# Surrogate-model predictions for materials that may not exist (not simulated directly)

amorphous Si62Al22Ti16 oxynitride with 17% N | ML-r2SCAN meta-GGA (remark: a learned potential made the glass) | DC dielectric constant: 7.00
Cs2TlInBr6 in Fm-3m | ML-r2SCAN and r2SCAN+rVV10 | electronic dielectric constant: 3.70